Mg4Zr7Sc7 in P-31m, trigonal by ML-r²SCAN -> compression modulus 63 GPa